Machine-learning estimates, not calculations

ML-estimated HSE06 hybrid DFT gives a vacancy of C next to interstitial Na in 4H-SiC (P63mc) a binding energy Eb (positive means attraction) for neutral pair from neutral constituents of 2.33 eV. ML-estimated HSE06 hybrid DFT gives the boron-nickel pair (B_Ga–Ni_i) in monoclinic gallium oxide a binding energy Eb (positive means attraction) for Fermi energy at mid-gap of 0.82 eV. estimated HSE06 hybrid DFT gives the bromine-carbon pair (Br_O–C_O) in cuprite (cuprous oxide) a binding energy Eb (positive means attraction) for Br_O^{0} + C_O^{1-} → (Br_O-C_O)^{1-} of 0.7 eV. ML-estimated HSE06 hybrid DFT predicts that the calcium-vacancy pair (Ca_Ga–V_As) in ZB gallium arsenide has a binding energy Eb (positive means attraction) for Ca_Ga^{1-} + V_As^{1-} → (Ca_Ga-V_As)^{2-} of 0.61 eV. estimated HSE06 hybrid DFT gives the hafnium-molybdenum pair (Hf_Ge–Mo_Ge) in α-quartz germanium dioxide (P3121, No. 152) a binding energy Eb (positive means attraction) for neutral pair from neutral constituents of 0.25 eV. ML-estimated HSE06 hybrid DFT gives the gold-gold pair (Au_Si–Au_Si) in diamond cubic silicon (Fd-3m, No. 227) a binding energy Eb (positive means attraction) for Au_Si^{1-} + Au_Si^{1-} → (Au_Si-Au_Si)^{2-} of 1.27 eV. surrogate HSE06 hybrid DFT gives the chlorine-nitrogen pair (Cl_O–N_O) in bixbyite indium oxide (Ia-3, No. 206) a binding energy Eb (positive means attraction) for Fermi energy at the conduction band edge of 0.59 eV. ML-predicted HSE06 hybrid DFT gives the aluminum-indium pair (Al_Hf–In_Hf) in HZO (HfZrO4) (Pc, No. 7) (ordered alloy phase) a binding energy Eb (positive means attraction) for Al_Hf^{1-} + In_Hf^{1-} → (Al_Hf-In_Hf)^{2-} of 0.04 eV. ML-estimated HSE06 hybrid DFT predicts that the copper-nickel pair (Cu_Zr–Ni_Zr) in monoclinic zirconia (P21/c, No. 14) has a binding energy Eb (positive means attraction) for Fermi energy at the conduction band edge of -0.74 eV. surrogate HSE06 hybrid DFT gives the boron-phosphorus pair (B_W–P_S) in 2H-tungsten disulfide a binding energy Eb (positive means attraction) for B_W^{1-} + P_S^{1-} → (B_W-P_S)^{2-} of -0.05 eV. estimated HSE06 hybrid DFT gives the antimony-lithium pair (Sb_In–Li_i) in zinc-blende indium phosphide a binding energy Eb (positive means attraction) for Sb_In^{1+} + Li_i^{1+} → (Sb_In-Li_i)^{2+} of -0.31 eV. ML-estimated HSE06 hybrid DFT gives the sulfur-tin pair (S_O–Sn_La) in hexagonal lanthanum oxide (P-3m1, No. 164) a binding energy Eb (positive means attraction) for S_O^{4+} + Sn_La^{1+} → (S_O-Sn_La)^{5+} of 0.77 eV.